Surrogate-model predictions

## tetragonal SnO, Asᵢ diffusion, +3 charge state
ML-r²SCAN results
migration barrier: 0.98 eV

## SnO2 [P42/mnm], Br migration by the interstitial mechanism, rutile, charge +1
ML-predicted HSE results
migration barrier: 0.55 eV

## Ge, Cuᵢ diffusion, neutral
ML-r²SCAN results
migration barrier: 0.13 eV

## bulk 2H-WS₂, Clᵢ diffusion, -1 charge state
estimated r²SCAN results
migration barrier: 0.88 eV

## zincblende ZnS, migration of the Br_{S}–V_{S} pair, +1 charge state
ML-r²SCAN results
migration barrier: 2.64 eV

## rhombohedral LaAlO₃, Niᵢ diffusion, neutral
estimated r²SCAN results
migration barrier: 1.19 eV

## α-quartz GeO₂, Agᵢ diffusion, neutral
estimated HSE results
migration barrier: 0.23 eV

## tetragonal ZrO₂, migration of the Cl_{O}–V_{O} pair, +3 charge state
estimated r²SCAN results
migration barrier: 1.44 eV

## 3C-SiC, migration of the Ru_{C}–V_{C} pair, neutral
ML-estimated r²SCAN results
migration barrier: 4.56 eV

## Al2O3 [C2/m], Co migration by the interstitial mechanism, θ-phase, charge +3
surrogate r²SCAN results
migration barrier: 1.39 eV

## CdTe [F-43m], Si migration by the interstitial mechanism, zinc-blende, charge +2
ML-estimated r²SCAN results
migration barrier: 0.7 eV

## rocksalt TiC, migration of the Zr_{Ti}–V_{Ti} pair
ML-predicted r²SCAN results
migration barrier: 5.31 eV

## Si, Sbᵢ diffusion, neutral
estimated r²SCAN results
migration barrier: 0.92 eV

## GaSb [F-43m], Au migration by the interstitial mechanism, zinc-blende, charge +1
ML-predicted r²SCAN results
migration barrier: 0.33 eV

## ZnTe, migration of the Be_{Zn}–V_{Zn} pair, -2 charge state
ML-estimated r²SCAN results
migration barrier: 1.43 eV

## monoclinic HfO₂, interstitial vanadium diffusion, +2 charge state
ML-r²SCAN results
migration barrier: 2.95 eV